Within ML-r2SCAN+rVV10, Bi₃Pd₅Sc₂ [R3̄m] is found to have a predicted bandgap of 0.0 eV. Within an ML model of a dielectric-dependent hybrid with spin–orbit coupling, the SrSn₀.₅Ti₀.₅O₃–NaSbO₃ heterointerface, strained to BaZr₀.₇₅Sn₀.₂₅O₃ (001) (remark: this method failed a lab check) is found to have an electron barrier from the first layer into the second layer of -2.6 eV. BaIrNbPb₂ [I4̄m2] was studied in ML-r²SCAN, where its formation energy equals -0.2 eV per atom. A (111) slab of GaSiTa₄ [P4/mcc] was studied in ML-r²SCAN, where its specific surface energy equals 2.7 J m-2. a Zn₃Pt electrode on HfO₂ was studied in ML-r²SCAN (remark: a learned potential made the glass; this method failed a lab check), where its effective work function equals 3.9 eV. Within ML-r2SCAN+rVV10, RbCu2TaTe4 [Pma2] (temperature: 300) is found to have an isotopically pure average lattice thermal conductivity at 300 K (r2SCAN, BTE) of 0.6 W/mK. Within ML-r2SCAN+rVV10, amorphous Si₀.₆₁Zr₀.₃₉O₀.₈₁₉N₀.₇₈₇ (remark: a learned potential made the glass) is found to have an E_form of -2.2 eV per atom. amorphous Si₀.₇₁Al₀.₂₃Ta₀.₀₆O₁.₀₅₉N₀.₅₇ was studied in an ML model of a learned potential, where its ρ equals 3.1 g/cc. Within ML-r2SCAN with HSE06 band edges, P at the O position (P_O) in Ba₂O₈Sn₃ [C2/m] (in the growth limit that most favours this defect) (remark: further charges may be stable) is found to have a defect formation enthalpy with the Fermi energy at midgap of 3.9 eV. Within ML-r2SCAN+rVV10, CaPr [Pmma] is found to have a rigidity modulus of 14 GPa. Within ML-HSE06, AsEuS₃ [P2₁/c] is found to have an electronic dielectric constant of 5.8. Mg₂Pd₃Sn₂ [R3m] was studied in ML-r²SCAN, where its plasma energy equals 6.2 eV.